{"compound": "Ac2Tl3Se2S3", "space_group": "R3, No. 146", "system": "carriers: electrons", "method": "ML-HSE06 with spin-orbit coupling where it matters", "electron band mass [m₀]": 1.2}
{"compound": "RbSrVSe4", "space_group": "P21/m, No. 11", "method": "ML-r2SCAN+rVV10", "electron band mass [m₀]": 1.9}
{"compound": "BeSi5C4N2", "space_group": "P-4m2, No. 115", "method": "ML-DFT (r2SCAN)", "electron band mass [m₀]": 0.4}
{"compound": "yttrium sulfate (Y2(SO4)3)", "space_group": "Pbcn, No. 60", "method": "ML-DFT (r2SCAN)", "electron band mass [m₀]": 3}
{"compound": "SrAl2As2O7", "space_group": "R-3, No. 148", "method": "ML-DFT (r2SCAN)", "electron band mass [m₀]": 1.6}
{"compound": "RbLiTiS3", "space_group": "C2/c, No. 15", "method": "ML-HSE06 with spin-orbit coupling where it matters, over all directions", "electron band mass [m₀]": 1.2}
{"compound": "KNaCa2Cl6", "space_group": "R3, No. 146", "method": "ML-r2SCAN+rVV10", "electron band mass [m₀]": 0.5}
{"compound": "BiAgO2", "space_group": "R-3m, No. 166", "method": "ML-DFT (r2SCAN)", "electron band mass [m₀]": 0.4}
{"compound": "C26H24Cd2Cl6O14", "space_group": "P-1, No. 2", "method": "ML-r2SCAN+rVV10", "electron band mass [m₀]": 8}
{"compound": "Sr4NiO5", "space_group": "C2/m, No. 12", "method": "ML-r2SCAN+U", "electron band mass [m₀]": 4}
{"compound": "KPbOF", "space_group": "F-43m, No. 216", "method": "ML-DFT (r2SCAN)", "electron band mass [m₀]": 0.8}
{"compound": "Hf4H2TlN5O6", "space_group": "P21/c", "method": "ML-r2SCAN+rVV10", "electron band mass [m₀]": 1.2}